# Values estimated by a neural network for possibly hypothetical materials (not simulated directly)

* MnNiGa2 (space group P4/mmm), (102) surface: an ML model of the study of adsorption in HSE06+D4 (starting from r2SCAN+rVV10's structures) H* adsorption energy ΔE_ads (hybrid DFT, HSE06+D4) -0.3 eV
* La2In3Ge4 (space group P21/c), (100) surface: ML-RPBE RPBE-calculated hydrogen adsorption energy ΔE_H* 0.1 eV
* VNi15Al4 (space group P4/mmm), (115) surface: ML-RPBE ΔE_ads(CO) at the RPBE level -1.7 eV
* Mg4N5 (space group I4/m), (001) surface: ML-RPBE RPBE-calculated carbon adsorption energy ΔE_C* 3.1 eV
* Ni2PtCu (space group I4/mmm), (101) surface: ML-RPBE RPBE-calculated sulfur adsorption energy ΔE_S* -1.6 eV
* HfZrZn2In (space group Amm2), (031) surface: ML-DFT (r2SCAN) r²SCAN adsorption energy of H -1.0 eV
* SrCaGe3 (space group Cmcm), (110) surface: ML-RPBE RPBE-calculated oxygen adsorption energy ΔE_O* -0.9 eV
* Pt4Ag3Si (space group I4/mmm), (114) surface: an ML model of the study of adsorption in HSE06 (starting from r2SCAN+rVV10's structures) ΔE_O* (HSE06) 0.7 eV
* SrRu2 (space group P63/mmc), (10-12) surface: an ML model of the study of adsorption in HSE06+D4 (starting from r2SCAN's structures) S* adsorption energy ΔE_ads (hybrid DFT, HSE06+D4) -3.3 eV
* Hf3Ti5N6 (space group P-3), (01-12) surface: ML-RPBE RPBE-calculated nitrogen adsorption energy ΔE_N* -2.6 eV
* Hf3Co2Si3Ge3 (space group P3m1), (0001) surface: ML-DFT (r2SCAN) r²SCAN adsorption energy of S -1.0 eV
* Mg2Ni26Sn2B10Te (space group P4mm), (101) surface: an ML model of the study of adsorption in HSE06 (starting from r2SCAN's structures) ΔE_H* (HSE06) -0.8 eV
* Mn2RuRh4Pb (space group Pmmn), (031) surface: ML-RPBE RPBE-calculated oxygen adsorption energy ΔE_O* -0.1 eV
* CaCu3Mn2Bi2O12 (space group C2/m), (001) surface: ML-DFT (r2SCAN) energy of adsorption of NH3 (r²SCAN meta-GGA) -1.3 eV
* Sc2Cr2C3 (space group C2/m), (31-1) surface: ML-DFT (r2SCAN) energy of adsorption of OH (r²SCAN meta-GGA) -2.0 eV
* Ca2FeRuO5 (space group Pmc21), (010) surface: ML-RPBE RPBE-calculated hydrogen adsorption energy ΔE_H* -0.7 eV
* Si3Ni25Ge2Te6S4 (space group I4/mmm), (310) surface: ML-RPBE RPBE-calculated hydrogen adsorption energy ΔE_H* -0.3 eV
* Sc3Ni12Bi (space group P4/mmm), (100) surface: an ML model of the study of adsorption in HSE06+D4 (starting from r2SCAN's structures) S* adsorption energy ΔE_ads (hybrid DFT, HSE06+D4) -3.3 eV
* YCu3Ge2 (space group Pmm2), (001) surface: ML-RPBE RPBE-calculated nitrogen adsorption energy ΔE_N* 0.0 eV
* Nb2PS (space group Pmm2), (001) surface: ML-DFT (r2SCAN) r²SCAN adsorption energy of N -1.0 eV
* Mg2Al2Fe2Mo (space group Fm-3m), (111) surface: ML-RPBE RPBE-calculated hydrogen adsorption energy ΔE_H* -0.6 eV
* NaPt3 (space group P63/mmc), (0001) surface: ML-RPBE ΔE_ads(CO) at the RPBE level -1.9 eV
* U3Co11Zn2 (space group Imm2), (100) surface: ML-RPBE ΔE_ads(OOH) at the RPBE level 2.4 eV
* YMn4Ge8 (space group I4/mmm), (100) surface: ML-RPBE RPBE-calculated oxygen adsorption energy ΔE_O* -0.5 eV